Machine-learning estimates, not calculations

| Formula | Case | Functional | Remark | Transition level above valence band (+4/+2) [eV] |
|---|---|---|---|---|
| bixbyite In2O3 | Ga_In-C_i complex | estimated HSE06 | shallow levels aren't counted | 1.79 |